Surrogate-model predictions

theta-Al2O3 [C2/m], Ba_Al-N_O complex
functional: surrogate HSE06
remark: shallow levels aren't counted
+3/+2 transition level relative to the CBM (downward): 6.16 eV

monoclinic HfO2, Fe substituting for Hf immediately neighbouring the Cd-on-Hf substitution
functional: ML-predicted HSE06
remark: shallow levels aren't counted
0/-1 thermodynamic level below the CBM: 4.62 eV

α-quartz SiO2 [P3221], nearest-neighbor pair of a Ge_Si substitution and a gallium atom occupying an oxygen site
functional: ML-HSE06
remark: shallow levels aren't counted
ε(+1/0) measured down from the conduction band edge: 4.12 eV

anatase TiO2, F_O-Na_Ti complex
functional: ML-predicted HSE06
remark: shallow levels aren't counted
transition level below conduction band (+2/+1): 2.76 eV

wurtzite AlN [P63mc], phosphorus replacing an aluminum atom paired with a missing nitrogen atom
functional: ML-HSE06
remark: shallow levels aren't counted
transition level below conduction band (+1/0): 1.77 eV

hafnon, HfSiO4, Sn on the Si site next to a missing O atom
functional: estimated HSE06
remark: shallow levels aren't counted
E_C − ε(+2/0): 4.43 eV

silicon, interstitial Cu immediately neighbouring one N atom in an interstitial position
functional: surrogate HSE06
remark: shallow levels aren't counted
ε(+1/0) measured down from the conduction band edge: 1 eV